## Ba7CaPt8O24 (Cmcm), (100) surface, from the bulk band edges
ML-r²SCAN results
ionization potential (IP): 3.83 eV

## Er5Si3–Si (110) interface, with La segregated at the interface
ML-r²SCAN with HSE06 band edges results
remark: this method failed a lab check; 4f levels left out
Schottky barrier to the conduction band: 0.37 eV